Predictions of a model fitted to DFT for known or invented materials:

formula	symmetry	case	theory	remark	result
amorphous P0.47S0.53	-	-	ML-r2SCAN+rVV10	a learned potential made the glass	formation energy -0.12 eV/atom
face-centered cubic Pd	-	Sb at infinite dilution	ML-r2SCAN	-	heat of solution from its element -1.73 eV
HfZrSb	Pmn21, No. 31	neutral V_{Sb} defect, Sb-rich	ML-r2SCAN	-	formation energy 4.18 eV
Zn9Cd2Ga6Se20	Amm2	-	ML-r2SCAN+rVV10	-	mean lattice thermal conductivity with one isotope of each element at 300 K by the Boltzmann equation in r2SCAN 4.4 W/(m K)
amorphous Ga0.36Al0.3Zr0.3P0.04O1.69	-	-	ML-r2SCAN+rVV10	a learned potential made the glass	Young's modulus 125 GPa
(-111)-oriented PdBrCl surface	P-1, No. 2	-	ML-r2SCAN+rVV10	-	surface energy 0.20 J/m2
I4/mcm CuAl2(101) on Cmc21 HfGeTe4(010)	-	-	ML-r2SCAN+rVV10 with HSE06 band edges	this method failed a lab check	electron barrier 0.40 eV
amorphous gallium magnesium oxynitride (Mg/(Ga+Mg) = 0.08, N/(N+O) = 0.47)	-	-	ML-r2SCAN	a learned potential made the glass	static dielectric constant 12.3
SrCoF4	I41/a, No. 88	-	ML-r2SCAN+U and HSE06	-	electronic permittivity 2.19
Sr3Sc2O5Se	P4/mmm	-	ML-r2SCAN	-	predicted band gap 3.33 eV
C49-TiSi2 on β-Ga2O3(001)	-	-	ML-r2SCAN	-	interface energy -0.74 J/m²
Zr5Pb2B8	P-6m2, No. 187	-	ML-r2SCAN	-	predicted band gap 0.00 eV
Ti3GeO8	Amm2, No. 38	-	ML-r2SCAN	-	static dielectric constant 73
W(110) deposited on MgTiO3(0001)	-	-	ML-r2SCAN+rVV10 with HSE06 band edges	-	electron barrier 0.63 eV
amorphous Ge29Sb17Si16Se20Te18	-	-	an ML model of a learned potential	-	density 4.71 g/cm³
Ta7VO20	P1, No. 1	-	ML-r2SCAN	-	bulk modulus 172 GPa